1. Fm-3m Na2O(111) on R-3m Bi2Se3(0001): ML-r²SCAN+rVV10 (remark: this method failed a lab check) work of interfacial separation 0.32 J/m²
2. monoclinic BaTi₂O₅(001) on top of M-GdNbO₄(010): ML-r²SCAN+rVV10 (remark: this method failed a lab check) work of interfacial separation 0.75 J/m²
3. cubic BaO(100) on top of orthorhombic BiInO₃(100): ML-r²SCAN+rVV10 (remark: this method failed a lab check) work of interfacial separation 0.95 J/m²
4. orthorhombic BaPdS₂(110) on top of rhombohedral Al₂O₃(112̄3): ML-r²SCAN+rVV10 (remark: this method failed a lab check) work of interfacial separation 1.03 J/m²
5. Fm-3m Ag(110) on R-3 MnTiO3(10-14): ML-r²SCAN+rVV10 (remark: this method failed a lab check) work of interfacial separation 0.89 J/m²
6. cubic Ca(111) on top of monoclinic Nb₂Se(100): ML-r²SCAN+rVV10 (remark: this method failed a lab check) work of interfacial separation 1.64 J/m²
7. orthorhombic Sr₂Ta₂O₇(010) on top of tetragonal ThOS(001): ML-r²SCAN+rVV10 (remark: this method failed a lab check) work of interfacial separation 0.67 J/m²
8. cubic Mg₂Si(111) on top of rhombohedral SrCN₂(011̄2): ML-r²SCAN+rVV10 (remark: this method failed a lab check) work of interfacial separation 0.68 J/m²
9. Fm-3m Au(111) on Cmcm CaAg(001): ML-r²SCAN+rVV10 (remark: this method failed a lab check) work of interfacial separation 2.38 J/m²
10. rhombohedral RbSmSe₂(101̄4) on top of trigonal Si₃N₄(101̄0): ML-r²SCAN+rVV10 (remark: this method failed a lab check) work of interfacial separation 1.27 J/m²
11. I4/mcm Ta2B(001) on P-6m2 NbN(10-11), fit 4: ML-r²SCAN+rVV10 (remark: this method failed a lab check) work of interfacial separation 4.89 J/m²
12. Fm-3m NbC(100) on R3m RbIO3(11-20): ML-r²SCAN+rVV10 (remark: this method failed a lab check) work of interfacial separation 0.93 J/m²
13. orthorhombic Ag₃Sn(001) on top of cubic RuSi(110): ML-r²SCAN+rVV10 (remark: this method failed a lab check) work of interfacial separation 2.20 J/m²
14. cubic SrF₂(110) on top of orthorhombic Si₂CN₄(100): ML-r²SCAN+rVV10 (remark: this method failed a lab check) work of interfacial separation 1.00 J/m²
15. rhombohedral NaYS₂(101̄4) on top of cubic Ge(100), fit 2: ML-r²SCAN+rVV10 (remark: this method failed a lab check) work of interfacial separation 0.78 J/m²
16. monoclinic TaSb₂(001) on top of cubic ZnGa₂O₄(111): ML-r²SCAN+rVV10 (remark: this method failed a lab check) work of interfacial separation 2.79 J/m²
17. P4/mmm MnIr(112) on Pm-3m ScF3(100): ML-r²SCAN+rVV10 (remark: this method failed a lab check) work of interfacial separation 0.85 J/m²
18. tetragonal TeO₂(100) on top of tetragonal Pd₄Se(001): ML-r²SCAN+rVV10 (remark: this method failed a lab check) work of interfacial separation 1.34 J/m²
19. cubic Laves phase PrMg₂(111) on top of C49 ZrSi₂(021): ML-r²SCAN+rVV10 (remark: this method failed a lab check) work of interfacial separation 2.52 J/m²
20. trigonal MgCl₂(0001) on top of rhombohedral B₆As(101̄1): ML-r²SCAN+rVV10 (remark: this method failed a lab check) work of interfacial separation 0.19 J/m²
21. cubic PtP₂(110) on top of hexagonal MoSe₂(0001): ML-r²SCAN+rVV10 (remark: this method failed a lab check) work of interfacial separation 0.39 J/m²
22. trigonal Se(101̄0) on top of trigonal HfS₂(0001): ML-r²SCAN+rVV10 (remark: this method failed a lab check) work of interfacial separation 0.23 J/m²
23. P6/mmm TaB2(10-11) on P42/mnm TiO2(100): ML-r²SCAN+rVV10 (remark: this method failed a lab check) work of interfacial separation 1.07 J/m²
24. Fm-3m NbN(100) on Cmcm CaTi2O4(001): ML-r²SCAN+rVV10 (remark: this method failed a lab check) work of interfacial separation 1.93 J/m²